Properties predicted by machine learning for possibly hypothetical materials (not first-principles results).

We ran ML-r2SCAN+rVV10 and r2SCAN on K₃Cr₄Ag₃Se₃S₆ (Pnma) and found that its Fröhlich coupling constant α for holes is 1.46. We ran ML-DFT (r2SCAN) on ordered Ba₀.₅Sr₀.₅ZrN₂ (P4mm) and found that its Fröhlich coupling constant α for holes is 1.97. We ran ML-DFT (r2SCAN) on lithium orthotantalate (Pmn2₁) and found that its Fröhlich coupling constant α for holes is 4.8. We ran ML-r2SCAN+rVV10 and r2SCAN on Rb₃Ca₃AlSb₄ (P6₃mc) and found that its Fröhlich coupling constant α for holes is 1.24. We ran ML-r2SCAN+rVV10 and r2SCAN on thallium(III) chloride (C2/m) and found that its Fröhlich coupling constant α for holes is 5.4. When Ca₅Mg₃Si₂NiO₁₃ (Amm2) is calculated with ML-DFT (r2SCAN), the Fröhlich coupling constant α for holes is 8.7. When LiGa3As2S2 (P-4m2) is calculated with ML-DFT (r2SCAN), the Fröhlich coupling constant α for holes is 0.56. When Bi₄Nb₂O₁₁ (P1̄) is calculated with ML-DFT (r2SCAN), the Fröhlich coupling constant α for holes is 5.1. When Ca₃Mg₃Nb₄P₈O₃₆ (R3̄) is calculated with ML-DFT (r2SCAN), the Fröhlich coupling constant α for holes is 9.9. We ran ML-DFT (r2SCAN) on TiCoBi (F4̄3m) and found that its Fröhlich coupling constant α for holes is 0.34. We ran ML-r2SCAN+rVV10 and r2SCAN on Li₃Mg₂US₆ (Pnma) and found that its Fröhlich coupling constant α for holes is 6.7. We ran ML-DFT (r2SCAN) on ordered Ga₀.₈₇₅Al₀.₁₂₅As (I2₁2₁2₁) and found that its Fröhlich coupling constant α for holes is 0.157.